Surrogate-model predictions

Q: What does surrogate HSE06 give for the Si vacancy and Al on the Si sublattice side by side in silicon?
A: The binding energy (positive if they attract) (Al_Si(-1) + v_Si(0) → Al_Si–v_Si(-1)) is 1.2 eV.

Q: What does estimated HSE06 give for the 1NN complex of substitutional Be on the Si site with substitutional Pt on the C site in zinc-blende SiC?
A: The binding energy of the pair in charge state +2 is 3.97 eV.

Task: estimate the ML-predicted HSE06 result for the Hf-on-In substitution directly beside one Si atom in place of a host Zn atom in InGaZnO4 in P2/m (an ordered alloy).
Answer: pair binding energy at total charge +3 -0.39 eV

Task: estimate the ML-predicted HSE06 result for selenium substituting for oxygen next to zirconium replacing a hafnium atom in monoclinic HfO2.
Answer: association energy for Se_O(0) + Zr_Hf(0) → Se_O–Zr_Hf(0) 0.06 eV

Task: estimate the ML-HSE06 result for Cd on Si's site next to interstitial N in alpha-quartz SiO2 in P3221.
Answer: charge-conserving binding energy for Cd_Si(-1) + N_i(0) → Cd_Si–N_i(-1) 3.02 eV

Task: estimate the ML-HSE06 result for the H_i defect next to the Fe interstitial in zinc-blende GaSb.
Answer: equilibrium binding energy at mid-gap 0.47 eV

Task: estimate the ML-estimated DFT-HSE06 result for a complex of a vanadium interstitial and copper substituting for silicon in zircon-type hafnium silicate.
Answer: binding energy (positive if they attract) (between neutral defects) 8.33 eV

Q: What does surrogate HSE06 give for the O vacancy next to a Ni_i interstitial in rutile TiO2?
A: The reaction energy gain for v_O(+2) + Ni_i(0) → v_O–Ni_i(+2) is 0.48 eV.

Q: What does ML-estimated HSE06 give for the nearest-neighbour pair of C occupying one W site and an interstitial Li atom in bulk 2H-WSe2?
A: The E_B (neutral) is 1.59 eV.

Q: What does ML-predicted HSE06 give for the Ba_Si-H_i complex in beta-Si3N4 in P63/m?
A: The defect-pair binding energy for Ba_Si(-1) + H_i(+1) → Ba_Si–H_i(0) is 2.03 eV.

Q: What does ML-estimated HSE06 give for the nearest-neighbour configuration of substitutional Y on the La site and Sn at a site normally held by La in A-La2O3?
A: The binding energy, neutral complex from neutral partners is 0.06 eV.

Q: What does ML-predicted HSE06 give for the As-on-C substitution immediately neighbouring one Pd atom in place of a host C atom in cubic diamond (C)?
A: The binding energy for As_C(+1) + Pd_C(+1) → As_C–Pd_C(+2) is -1.07 eV.